Mn5Ge (Cmmm, #65) by ML-DFT-r2SCAN => K0 80 GPa
LuAl2Fe6Ni2B3 (F-43m, #216) by ML-DFT-r2SCAN => intraband plasma frequency 2.06 eV
ordered Sr2In2SnTe5.25S1.75 (P21/m, #11) by ML-DFT-HSE06 => predicted energy gap 1.14 eV
Na2BiSbSe4 (Cm, #8) by ML-DFT-HSE06 => predicted energy gap 1.27 eV